# Approximate values from a learned model for known or invented materials (not first-principles results)

1. (110)-oriented Ba2ZnGa surface (space group I4/mcm): ML-r2SCAN electron work function 2.19 eV
2. ScAl3 on Si(001), with segregated Cl: ML-r2SCAN with HSE06 band edges (remark: this method failed a lab check) Φ_Bn 0.28 eV
3. BaAg2O2 (space group I41/amd): ML-r2SCAN average linear thermal expansion coefficient at room temperature 12.8 10⁻⁶/K
4. CuCd3InSe5 (space group P1): ML-r2SCAN+rVV10 incompressibility 57 GPa
5. omega-titanium, Sb as a dilute alloying solute: ML-r2SCAN enthalpy of dissolution of the solute from its elemental form -1.33 eV
6. Pnma NiSi(001) on I-42d MgGeP2(001): ML-r2SCAN+rVV10 (remark: this method failed a lab check) ideal work of separation (W_sep) 2.07 J/m²
7. Rh3Ge (space group Pm-3m): ML-r2SCAN, quasi-harmonic to first order r²SCAN orientation-averaged coefficient of linear thermal expansion at room temperature 11.3 10⁻⁶/K
8. V3B2 deposited on gallium antimonide (001): ML-r2SCAN interfacial energy γ 1.62 J/m²